Machine-learning estimates, not calculations

We ran estimated HSE06 on the Be_B-Sr_B pair in cubic BN and found that its neutral-state association energy is 2.13 eV.
We ran estimated HSE06 on Ga on Sb's site next to S on Sb's site in zinc-blende GaSb and found that its complex binding energy, Ga_Sb(-2) + S_Sb(+1) → Ga_Sb–S_Sb(-1) is 0.52 eV.
We ran ML-estimated HSE06 on the Ta_C-V_Si complex in 4H-SiC (P63mc) and found that its binding energy for all-neutral constituents is 6.08 eV.
When As occupying one Al site next to substitutional Nb on the Al site in sapphire (Al2O3) is calculated with ML-HSE06, the binding energy (positive if they attract) (Fermi level at the conduction band's bottom) is 0.43 eV.
We ran surrogate HSE06 on the Cd_Ge-I_O pair in rutile GeO2 (P42/mnm) and found that its binding energy in the neutral charge state is 4.45 eV.
We ran surrogate HSE06 on Y on Mg's site next to interstitial Be in rock-salt MgO and found that its binding energy (positive if they attract) (Y_Mg(+1) + Be_i(+2) → Y_Mg–Be_i(+3)) is -0.96 eV.
We ran estimated HSE06 on a nearest-neighbor pair of Zn replacing a Ge atom and In replacing a Ge atom in Ge-I and found that its binding energy (positive if they attract) (In_Ge(-1) + Zn_Ge(-2) + 2 h⁺ → In_Ge–Zn_Ge(-1)) is 0.06 eV.
When the P_O substitutional defect immediately neighbouring one As atom in place of a host O atom in bixbyite In2O3 (Ia-3) is calculated with surrogate HSE06, the fixed-charge binding energy (q = +4) is 1.91 eV.
We ran estimated HSE06 on a complex of the Se_O substitutional defect and Mg on the Zr sublattice at nearest-neighbour separation in Hf0.5Zr0.5O2 in hafnia's polar orthorhombic form, with Hf and Zr in alternate (001) planes and found that its binding energy (positive if they attract) (Fermi level at the host's own trapped hole's level) is 2.23 eV.
We ran surrogate HSE06 on the 1NN complex of O substituting for S with Fe substituting for Mo in bulk 2H-MoS2 and found that its pair binding energy at total charge 0 is 0.01 eV.
When substitutional Re on the Ga site immediately neighbouring the Cr_i defect in beta-Ga2O3 is calculated with ML-predicted HSE06, the energy lowering upon pairing, Re_Ga(+1) + Cr_i(+1) → Re_Ga–Cr_i(+2) is 0.02 eV.
We ran estimated HSE06 on a single Se atom replacing N directly beside the Sb_Si substitutional defect in sinoite (Si2N2O) and found that its binding energy (positive if they attract) (Sb_Si(+1) + Se_N(+1) → Sb_Si–Se_N(+2)) is -0.9 eV.
We ran estimated HSE06 on a Li atom occupying a B site next to Mo on the B site in cubic BAs (F-43m) and found that its binding energy of the complex formed via Li_B(-1) + Mo_B(+1) → Li_B–Mo_B(0) is 1.55 eV.
We ran surrogate HSE06 on a nearest-neighbor pair of a Be atom at an interstitial site and a La_Hf substitution in monoclinic HfO2 and found that its reaction energy gain for La_Hf(0) + Be_i(+2) → La_Hf–Be_i(+2) is 0.29 eV.
We ran ML-predicted HSE06 on Sb on Si's site next to interstitial Be in α-quartz SiO2 (P3221) and found that its binding energy of the pair in charge state +1 is 4.06 eV.
We ran ML-estimated HSE06 on a complex of beryllium substituting for carbon and tellurium at a carbon site in diamond and found that its binding energy of the complex formed via Be_C(-2) + Te_C(+2) → Be_C–Te_C(0) is 5.2 eV.
When Ag on Si's site next to B on Si's site in diamond cubic Si (Fd-3m) is calculated with ML-HSE06, the defect-pair binding energy for Ag_Si(0) + B_Si(-1) → Ag_Si–B_Si(-1) is 0.27 eV.
When F on As's site next to In on Ga's site in ZB GaAs is calculated with surrogate HSE06, the neutral-state association energy is 0.62 eV.
We ran ML-estimated HSE06 on Lu on Sn's site next to Ta on Sn's site in tetragonal SnO and found that its binding energy of the pair in charge state 0 is 0.31 eV.
We ran ML-estimated HSE06 on a complex of C occupying one N site and substitutional Te on the N site at nearest-neighbour separation in α-GaN and found that its binding energy of the complex formed via C_N(0) + Te_N(+2) → C_N–Te_N(+2) is 1.3 eV.
We ran ML-predicted HSE06 on a nearest-neighbor pair of sodium substituting for gallium and aluminum substituting for gallium in CuAu-I ordered InGaAs2 (P-4m2) (an ordered alloy) and found that its energy released by the reaction Al_Ga(0) + Na_Ga(-2) → Al_Ga–Na_Ga(-2) is -0.03 eV.
When B replacing a Ge atom paired with interstitial Ni in SiGe, ordered as zinc blende (the real alloy is random) is calculated with surrogate HSE06, the charge-neutral pair binding energy is 0.59 eV.
When I on O's site next to Sb on Sn's site in rutile SnO2 is calculated with surrogate HSE06, the binding energy (positive if they attract) (I_O(+3) + Sb_Sn(+1) → I_O–Sb_Sn(+4)) is -1.25 eV.
We ran ML-HSE06 on the first-neighbour pair formed by an interstitial C atom and the B_Zr substitutional defect in baddeleyite (ZrO2) and found that its binding energy (attraction positive) for B_Zr(-1) + C_i(-2) → B_Zr–C_i(-3) is 1.29 eV.